Surrogate-model predictions

ML-estimated r2SCAN+rVV10 run on cubic KCl (100) with a tetragonal K2MgH4 (001) overlayer finished: interfacial work of separation = 0.17 J/m²
ML-estimated r2SCAN+rVV10 run on cubic SrS (100) with a fcc Cu (111) overlayer (remark: this method failed a lab check: work of separation) finished: interfacial work of separation = 0.87 J/m²
ML-estimated r2SCAN+rVV10 run on cubic Cu3NbS4 (110) with a rhombohedral BiAlO3 (11-20) overlayer finished: interfacial work of separation = 0.96 J/m²
ML-estimated r2SCAN+rVV10 run on α-Ta (100) with a body-centered tetragonal In (110) overlayer finished: interfacial work of separation = 3.03 J/m²
ML-estimated r2SCAN+rVV10 run on Rh (111)/CoSi2 (111) interface (remark: this method has passed no lab check, and failed one on pairs that react) finished: interfacial work of separation = 4.66 J/m²
ML-estimated r2SCAN+rVV10 run on La (111)/Sr-terminated SrHfO3 (010) interface (remark: this method failed a lab check: a work of adhesion's change between two substrates) finished: interfacial work of separation = 1.26 J/m²
ML-estimated r2SCAN+rVV10 run on Pd (111)/BeAl2O4 (101) interface (remark: this method failed a lab check: a work of adhesion's change between two substrates) finished: interfacial work of separation = 1.38 J/m²
ML-estimated r2SCAN+rVV10 run on orthorhombic Ir2Si (100) with a tetragonal Y2BiO2 (001) overlayer finished: interfacial work of separation = 3.17 J/m²
ML-estimated r2SCAN+rVV10 run on orthorhombic ZrGe2 (001) with a hexagonal Co (10-10) overlayer finished: interfacial work of separation = 3.29 J/m²
ML-estimated r2SCAN+rVV10 run on Pd (001)/corundum-structured In2O3 (11−20) interface (remark: this method failed a lab check: a work of adhesion's change between two substrates) finished: interfacial work of separation = 1.65 J/m²
ML-estimated r2SCAN+rVV10 run on triclinic HfZrO4 (001) [baddeleyite (001)] with a cubic Cu3Au (100) overlayer (remark: this method failed a lab check: work of separation) finished: interfacial work of separation = 1.47 J/m²
ML-estimated r2SCAN+rVV10 run on cubic ScNiBi (100) with an orthorhombic ZrSi (010) overlayer (remark: this method failed a lab check: work of separation) finished: interfacial work of separation = 2.4 J/m²